crystal & symmetry & theory & imaginary part of the interband dielectric function at 2 eV \\
\hline
Sc2NiAs2 & P2/c & ML-DFT (r2SCAN) & 16 \\
Ta2MoB2 & P4/mbm & ML-DFT (r2SCAN) & 23 \\